Surrogate-model predictions

Cmc2_1 WP2(010)/P4/mmm MnGa(001) / ML-r²SCAN+rVV10 / interfacial work of separation 3.3 J m⁻²
Im-3m Cs(110) on R-3m Ca2PI(0001) / ML-r²SCAN+rVV10 (remark: this method failed a lab check: work of separation) / interfacial work of separation 0.3 J m⁻²
Pb(111) deposited on Pd-terminated PdCoO2(0001) / ML-r²SCAN+rVV10 (remark: this method has passed no lab check, and failed one on pairs that react) / interfacial work of separation 3.3 J m⁻²
Fd-3m LiGa(110)/Cmcm Fe3Al2Si4(010) / ML-r²SCAN+rVV10 / interfacial work of separation 2.1 J m⁻²
P6_3/mcm Zr5Ge3(10-10)/Pa-3 SrN2O6(110) / ML-r²SCAN+rVV10 (remark: this method failed a lab check: work of separation) / interfacial work of separation 4 J m⁻²
CoAl(110) deposited on CaSnO3(001) / ML-r²SCAN+rVV10 (remark: this method failed a lab check: a work of adhesion's change between two substrates) / interfacial work of separation 2.4 J m⁻²
Ru(0001) deposited on Mo-terminated Mo3Si(001) / ML-r²SCAN+rVV10 (remark: this method has passed no lab check, and failed one on pairs that react) / interfacial work of separation 4.4 J m⁻²
I4/mcm Cr5B3(001)/Pm-3m Ni3Si(100) / ML-r²SCAN+rVV10 / interfacial work of separation 6.4 J m⁻²
P-6m2 WC(10-11)/I4_1/amd Sn(110) / ML-r²SCAN+rVV10 / interfacial work of separation 2.7 J m⁻²
Ibam V6Si5(010)/Im-3m Li(100) / ML-r²SCAN+rVV10 / interfacial work of separation 2.1 J m⁻²
P-62m TaN(10-10)/Fm-3m CaO(100) / ML-r²SCAN+rVV10 (remark: this method failed a lab check: work of separation) / interfacial work of separation 1.7 J m⁻²
I4/mcm Co2B(110)/Im-3m Mo(110) / ML-r²SCAN+rVV10 / interfacial work of separation 5.4 J m⁻²
Ag(001) deposited on NiSi(111) / ML-r²SCAN+rVV10 (remark: this method has passed no lab check, and failed one on pairs that react) / interfacial work of separation 2.2 J m⁻²
Pm-3m Po(100) on Fd-3m La2Sn2O7(100) / ML-r²SCAN+rVV10 (remark: this method failed a lab check: work of separation) / interfacial work of separation 0.5 J m⁻²
P4/mmm BaNb4O6(001)/P4/mcc NbTe4(100) / ML-r²SCAN+rVV10 / interfacial work of separation 0.9 J m⁻²
Fm-3m HfO2(110)/P-3m1 Tm2O2S(0001) / ML-r²SCAN+rVV10 / interfacial work of separation 1.9 J m⁻²
Pnma Co2Si(101)/Im-3m Mo(100) / ML-r²SCAN+rVV10 / interfacial work of separation 4.9 J m⁻²
Fm-3m Co(111) on I-42d CuBS2(110) / ML-r²SCAN+rVV10 (remark: this method failed a lab check: work of separation) / interfacial work of separation 1.8 J m⁻²
Cmcm SrSn(001)/R-3m CaGa2As2(10-14) / ML-r²SCAN+rVV10 (remark: this method failed a lab check: work of separation) / interfacial work of separation 0.8 J m⁻²
Pnma Sb2S3(100)/R-3m Bi2Te3(0001) / ML-r²SCAN+rVV10 / interfacial work of separation 0.2 J m⁻²
P6/mmm Li3N(10-10) on P-4m2 Ga2AsP(100) [zincblende (110)] / ML-r²SCAN+rVV10 / interfacial work of separation 1.4 J m⁻²
P6/mmm YbSi2(11-20)/F-43m CdS(111)A / ML-r²SCAN+rVV10 (remark: this method failed a lab check: work of separation) / interfacial work of separation 1.2 J m⁻²
Pmmn CuTe(001)/Cmcm VB(001) / ML-r²SCAN+rVV10 / interfacial work of separation 1.4 J m⁻²
Pmmn CuTe(001)/P6_3/mmc Os(0001) / ML-r²SCAN+rVV10 / interfacial work of separation 1.6 J m⁻²
Fm-3m SrCl2(111)/P-3m1 La2O2Se(0001) / ML-r²SCAN+rVV10 / interfacial work of separation 0.3 J m⁻²
Cmcm ScGe2(010)/P4/nmm BiOCl(001) / ML-r²SCAN+rVV10 (remark: this method failed a lab check: work of separation) / interfacial work of separation 1.1 J m⁻²
P4_2/nmc ZrO2(100)/Pnnm PtO2(100) / ML-r²SCAN+rVV10 / interfacial work of separation 1.9 J m⁻²
Mg(0001) deposited on AlPO4(10−12) / ML-r²SCAN+rVV10 (remark: this method failed a lab check: a work of adhesion's change between two substrates) / interfacial work of separation 0.7 J m⁻²
P4_2/nmc ZrO2(100)/Pnna SnWO4(010) / ML-r²SCAN+rVV10 / interfacial work of separation 1 J m⁻²
CuPd(110) deposited on LaAlO3(10−10) / ML-r²SCAN+rVV10 (remark: this method failed a lab check: a work of adhesion's change between two substrates) / interfacial work of separation 1.2 J m⁻²
P2_1/m TaSe3(10-1)/I4/mmm Ba2PbO4(112) / ML-r²SCAN+rVV10 (remark: this method failed a lab check: work of separation) / interfacial work of separation 0.4 J m⁻²
R-3m LiPb(10-11) on I4/mmm In(001) / ML-r²SCAN+rVV10 / interfacial work of separation 1 J m⁻²